# Approximate values from a learned model for materials that may not exist (not simulated directly)

[ML-r2SCAN+rVV10] monoclinic Au2F8Sb [C2/m, No. 12]: predicted band gap Eg = 0.00 eV
[ML-r2SCAN+rVV10] trigonal MgBr2 (0001)/orthorhombic Cu3Ge (100) interface (remark: this method failed a lab check): work of separation (WoS) = 0.29 J/m2
[an ML model of a dielectric-dependent hybrid + SOC] β-Al1.5In0.25Ga0.25O3/β-AlGaO3 on β-Al0.25In0.25Ga1.5O3(−201) (remark: this method failed a lab check): band offset VBM(β-Al1.5In0.25Ga0.25O3) − VBM(β-AlGaO3) = -0.04 eV
[ML-r2SCAN+rVV10] tetragonal ClFNi [P422, No. 89]: predicted band gap Eg = 2.32 eV
[ML-r2SCAN+rVV10 with HSE06 band edges] cubic YMg (110) on a rhombohedral GeSb2Te4 (0001) substrate (remark: this method failed a lab check): electron injection barrier = -0.05 eV
[ML-DFT-r2SCAN] HfO2 covered by AlCa, interfacial oxygen 7 nm⁻² (remark: a learned potential made the glass; this method failed a lab check): metal gate effective work function = 3.31 eV
[ML-DFT-r2SCAN] hexagonal Co [P6_3/mmc, No. 194], dilute limit of In doping: solution energy relative to the elemental solute = 1.05 eV
[ML-r2SCAN with HSE06 band edges] RhSn2 contact on CdTe (001) (remark: this method failed a lab check): electron injection barrier = 0.39 eV